This document contains no calculations or measurements, only machine-learned estimates of what each named method would give. Some random noise has been added.

The surrogate hybrid DFT (HSE06) functional places the cluster binding energy (isolated neutral vacancy and dopants minus the neutral cluster) for a dopant-vacancy complex of composition N2SnV in Si (silicon) at 6.00 eV.
For the relaxed work of separation (cost per unit area of detaching the film, with the impurity on the more favourable face) for an interface holding 2/3 ML of boron between Au (001) and Al-terminated 211 MAX-structured Nb₂AlC (0001) (remark: not checked against measurements), the surrogate DFT (r2SCAN) value is 1.3 J/m².
At the surrogate hybrid DFT (HSE06) level, the neutral-interstitial binding energy for the defect in diamond cubic silicon (Fd-3m, cubic) made by adding one nickel atom in an interstitial position to the dopant-decorated vacancy SbV is 3.0 eV.
As for Tl (0001) on C40-structured TaSi₂ (101̄1) with an amount of boron equivalent to 0.86 ML trapped beneath the film (remark: this method has passed no lab check, and failed one on pairs that react), the film-substrate work of separation (including relaxation, with the impurity remaining on the surface where it is more stable) with surrogate r²SCAN+rVV10 comes out at about 1.3 J/m².
At the surrogate hybrid DFT (HSE06) level, the binding energy (positive if they attract) (between neutral defects) for an O<sub>i</sub>-B<sub>Ge</sub> pair in zinc-blende Si<sub>0.5</sub>Ge<sub>0.5</sub> (alloy in an ordered configuration) is about 1.0 eV.
At the surrogate hybrid DFT (HSE06) level, the pair binding energy (isolated defects minus complex) for neutral defects for the O–Cl complex (Oᵢ–Clᵢ) in cubic BN (F4̄3m, No. 216) is 2.7 eV.
In surrogate r²SCAN+rVV10, the film-substrate work of separation (including relaxation, with the impurity remaining on the surface where it is more stable) associated with Pt (111) in contact with B-terminated rhenium diboride-structured ReB₂ (0001) across an interface containing a sheet density of 1.4e15 sulfur atoms per cm² (remark: this method has passed no lab check, and failed one on pairs that react) is 1.2 J/m².
The surrogate DFT (r2SCAN) value of the segregation energy (dopant energy at the best interface site minus that inside the semiconductor) for tellurium on the Si sublattice at the Si (111) face beneath a layer of Pt₂Ge (remark: an idealized interface) is -2.1 eV.
Q: What is the surrogate hybrid DFT (HSE06) neutral complex binding energy for an added sulfur atom on top of the layer next to scandium on the W sublattice in WSe₂ monolayer? A: 1.5 eV.
Within surrogate hybrid DFT (HSE06), the binding energy Eb (energy released on pairing) for neutral pair from neutral constituents for a Fe substitutional next to a Ge substitutional in diamond cubic Si comes to 0.2 eV.
For Cr (110) on Fe2P-structured Pd₂Si (101̄1) with chromium at a dose of 9.4e14 cm^-2 trapped beneath the film (remark: not checked against measurements), surrogate DFT (r2SCAN) gives the relaxed separation work (lower of the values for leaving the impurity on the film or on the substrate) as 3.7 J/m².
If you need the binding energy for neutral pair from neutral constituents (> 0 is attractive) for Zn in an interstitial position complexed with Na incorporated on the W sublattice in tungstenite (tungsten disulfide) (P63/mmc, No. 194), surrogate hybrid DFT (HSE06) gives 2.2 eV.
The surrogate hybrid DFT (HSE06) pair binding energy (energy released on pairing) for neutral defects for a gold–phosphorus defect pair (Au_{i}–P_{Zn}) in zinc-blende ZnSe is 2.0 eV.
In surrogate hybrid DFT (HSE06), the E_bind (neutral pair from neutral constituents, > 0 is attractive) associated with Mo on W's site next to N on S's site in 2H-WS2 (P63/mmc) is about 0.5 eV.
The entry for interstitial scandium at the interface of Si (111) with an overlayer of Er (remark: an idealized interface) records the surrogate DFT (r2SCAN) segregation energy per dopant atom as about -0.49 eV.
Our surrogate DFT (r2SCAN) estimate of the work of separation (relaxed, with the impurity staying on whichever surface gives the lower energy) for the Pd (001)/B-terminated CuAl2-structured Mo₂B (001) interface with sulfur at 0.89 monolayer coverage (remark: not checked against measurements) is 1.45 J/m².
System: Cd on Si's site next to Se on Si's site in zinc-blende SiGe (F-43m, an ordered alloy); functional: surrogate hybrid DFT (HSE06); E_b (> 0 is attractive) for neutral defects: 1.6 eV.
